Properties predicted by machine learning for known or invented materials:

| formula | space group | system | method | remark | result |
|---|---|---|---|---|---|
| titanium tin oxide (TiSnO₃) | P2₁/m | native Sn interstitial, at the chemical potential limit most favorable to the defect | ML-r²SCAN+rVV10 with HSE06 band edges | further charges may be stable | formation energy with the Fermi level at midgap 3.02 eV |
| AlP/Si0.875Sn0.125 on InP(001) | - | - | ML-HSE06 + spin-orbit coupling | this method failed a lab check | CBM of Si₀.₈₇₅Sn₀.₁₂₅ relative to AlP -0.10 eV |
| HfPd3 on 4H-SiC(000-1) | - | - | ML-r2SCAN | - | interfacial energy 1.64 J m⁻² |
| terbium iridium germanide (TbIrGe₂) | Immm | - | ML-r2SCAN | - | modulus of rigidity 62 GPa |
| Y₂Bi intermetallic | Fd3̄m | - | ML-r²SCAN+D4 | - | estimated energy gap 0.00 eV |
| RbBr(110) (Fm3̄m) on top of WSe₂(0001) (P6₃/mmc) | - | - | ML-r²SCAN+rVV10 with HSE06 band edges | - | VBM of RbBr relative to WSe₂ -1.53 eV |
| Al₅C₃As | P6₃/mmc | C_As + As_C antisite pair, charge: 0 | ML-r2SCAN | - | energy required to interchange two atoms on nearby lattice sites 1.94 eV |
| Sn₆Al₇ intermetallic | R3̄m | - | ML-r2SCAN | - | ωp 7.83 eV |